Values estimated by a neural network for possibly hypothetical materials (not simulated directly)

compound  space group  system  functional  remark  (1+/0) level relative to the valence band maximum [eV]
BaGe2O3  C2/c  O vacancy  ML-r2SCAN with HSE06 band edges  further charges may be stable  0.69
monoclinic Pb3ZrGe2O9  Cm, No. 8  Nb(Zr)  ML-r2SCAN with HSE06 band edges  further charges may be stable  3.04